Machine-learning estimates, not calculations

The O<sub>i</sub>–Cl<sub>Si</sub> center in 4H-silicon carbide in P6<sub>3</sub>mc, No. 186 was studied in ML-HSE06, where its association energy (n-type limit, E<sub>F</sub> = E<sub>c</sub>, energy released on pairing) equals 1.31 eV.
Hafnium-vacancy-assisted migration of hafnium-site yttrium in polar orthorhombic hafnium oxide in Pca2<sub>1</sub>, No. 29 (charge state -5) was studied in ML-estimated r2SCAN, where its migration barrier equals 2.68 eV.
Within ML-predicted HSE06, the Ni<sub>i</sub>–O<sub>S</sub> center in 2H-molybdenum disulfide is found to have an association energy ((O<sub>S</sub>-Ni<sub>i</sub>)<sup>+1</sup> from O<sub>S</sub><sup>0</sup> + Ni<sub>i</sub><sup>+1</sup>, energy released on pairing) of 0.14 eV.
Within ML-HSE06, the V<sub>Zr</sub>–P<sub>O</sub> center in monoclinic zirconia in P2<sub>1</sub>/c, No. 14 (remark: shallow levels aren't counted) is found to have a (-1/+3) transition level above the valence band of 2.82 eV.
The Y<sub>Ga</sub>–As<sub>N</sub> center in wurtzite gallium nitride was studied in estimated HSE06, where its association energy ((As<sub>N</sub>-Y<sub>Ga</sub>)<sup>0</sup> from As<sub>N</sub><sup>0</sup> + Y<sub>Ga</sub><sup>0</sup>, energy released on pairing) equals -0.37 eV.